Estimated by a model fitted to DFT

When R-3m Bi3Se4(0001) on I4/mmm Gd2BiO2(001) is calculated with ML-estimated r2SCAN+rVV10, the interfacial work of separation is 2.15 J m-2.
When a hexagonal Zr₅Al₃C(0001)/hexagonal Y₅Ge₃(0001) junction is calculated with ML-estimated r2SCAN+rVV10, the interfacial work of separation is 3.56 J m-2.
We ran ML-estimated r2SCAN+rVV10 on a cubic ZrC(100)/trigonal Rb₂PtC₂(101̄0) junction (remark: this method failed a lab check: work of separation) and found that its interfacial work of separation is 0.33 J m-2.
We ran ML-estimated r2SCAN+rVV10 on a body-centered tetragonal In(001)/fcc Au(100) junction and found that its interfacial work of separation is 2.04 J m-2.
When a cubic Co₂MnGa(110)/cubic NaBr(110) junction is calculated with ML-estimated r2SCAN+rVV10 (remark: this method failed a lab check: work of separation), the interfacial work of separation is 0.74 J m-2.
We ran ML-estimated r2SCAN+rVV10 on Ca(001) on Mo-ended Mo2B(001) (CuAl2 structure) (remark: this method has passed no lab check, and failed one on pairs that react) and found that its interfacial work of separation is 2.29 J m-2.
When Pd(001) on Li-ended LiAlO2(101) (γ-LiAlO2 structure) is calculated with ML-estimated r2SCAN+rVV10 (remark: this method failed a lab check: a work of adhesion's change between two substrates), the interfacial work of separation is 0.85 J m-2.
When Ti(0001) on a Ti-terminated Ti₂SnC(0001) substrate is calculated with ML-estimated r2SCAN+rVV10 (remark: this method has passed no lab check, and failed one on pairs that react), the interfacial work of separation is 4.39 J m-2.
When a hexagonal FeSn(101̄0)/cubic TiIr₃(111) junction is calculated with ML-estimated r2SCAN+rVV10, the interfacial work of separation is 3.59 J m-2.
When P-3m1 TiTe2(0001) on P42/nmc ZrO2(101) is calculated with ML-estimated r2SCAN+rVV10 (remark: this method failed a lab check: work of separation), the interfacial work of separation is 0.45 J m-2.
We ran ML-estimated r2SCAN+rVV10 on a cubic FeCo(110)/cubic CuI(110) junction (remark: this method failed a lab check: work of separation) and found that its interfacial work of separation is 1.53 J m-2.
We ran ML-estimated r2SCAN+rVV10 on a monoclinic TaSb₂(101̄)/orthorhombic VB(010) junction and found that its interfacial work of separation is 2.59 J m-2.
When a cubic Mg₂Sn(110)/zinc-blende ZnTe(110) junction is calculated with ML-estimated r2SCAN+rVV10, the interfacial work of separation is 0.5 J m-2.
We ran ML-estimated r2SCAN+rVV10 on I41/amd YVO4(110) on P42/nmc ZrO2(001) and found that its interfacial work of separation is 1.33 J m-2.
When Cmcm Sr3Sn2O7(100) on Pnma CuSbS2(001) is calculated with ML-estimated r2SCAN+rVV10, the interfacial work of separation is 0.62 J m-2.
When Al₃Sc(111) on a Nb₂O₅(110) substrate is calculated with ML-estimated r2SCAN+rVV10 (remark: this method failed a lab check: a work of adhesion's change between two substrates), the interfacial work of separation is 1.63 J m-2.
We ran ML-estimated r2SCAN+rVV10 on a monoclinic Ir₄Si₅(100)/hexagonal Ru(0001) junction and found that its interfacial work of separation is 3.71 J m-2.
When an α-Ti₃SiC₂(101̄2)/tetragonal TiAl(001) junction is calculated with ML-estimated r2SCAN+rVV10, the interfacial work of separation is 4.19 J m-2.
We ran ML-estimated r2SCAN+rVV10 on a L12 HfIr₃(100)/tetragonal Cr₅B₃(101) junction and found that its interfacial work of separation is 6.21 J m-2.
When a tetragonal Ti₅Si₄(001)/MAX-phase Zr₂InN(0001) junction is calculated with ML-estimated r2SCAN+rVV10, the interfacial work of separation is 3.37 J m-2.
When P42/mnm IrO2(101) on P212121 BeO2H2(011) is calculated with ML-estimated r2SCAN+rVV10 (remark: this method failed a lab check: work of separation), the interfacial work of separation is 1.38 J m-2.
When Fm-3m Cu(111) on Pm-3n Cr3Si(110) is calculated with ML-estimated r2SCAN+rVV10, the interfacial work of separation is 3.86 J m-2.
When a tetragonal BaNb₄O₆(001)/trigonal CaMg₂N₂(0001) junction is calculated with ML-estimated r2SCAN+rVV10 (remark: this method failed a lab check: work of separation), the interfacial work of separation is 1.68 J m-2.
We ran ML-estimated r2SCAN+rVV10 on I-42d ZnCN2(100) on P63mc BeO(10-10) and found that its interfacial work of separation is 0.69 J m-2.
We ran ML-estimated r2SCAN+rVV10 on a hexagonal Nb₂GaC(101̄0)/cubic HfW₂(110) junction and found that its interfacial work of separation is 3.69 J m-2.
We ran ML-estimated r2SCAN+rVV10 on a NaCl-type NdSb(100)/tetragonal Cr₅B₃(112) junction and found that its interfacial work of separation is 2.57 J m-2.
When a tetragonal Ti₅Si₄(001)/cubic LaSb(100) junction is calculated with ML-estimated r2SCAN+rVV10, the interfacial work of separation is 1.82 J m-2.
We ran ML-estimated r2SCAN+rVV10 on Pnma ZrPtGe(001) on I4/mmm Bi2O2Se(101) (remark: this method failed a lab check: work of separation) and found that its interfacial work of separation is 1.48 J m-2.
We ran ML-estimated r2SCAN+rVV10 on a cubic VH₂(111)/hexagonal Co(101̄0) junction and found that its interfacial work of separation is 3.63 J m-2.
When a tetragonal CoPt(001)/orthorhombic YGe₃(010) junction is calculated with ML-estimated r2SCAN+rVV10, the interfacial work of separation is 4.01 J m-2.
When a cubic ScPt₃(111)/tetragonal Sr₂Nb₅O₉(001) junction is calculated with ML-estimated r2SCAN+rVV10, the interfacial work of separation is 1.86 J m-2.
When a rhombohedral CuAlO₂(011̄2)/tetragonal AgAlS₂(101) junction is calculated with ML-estimated r2SCAN+rVV10, the interfacial work of separation is 1.21 J m-2.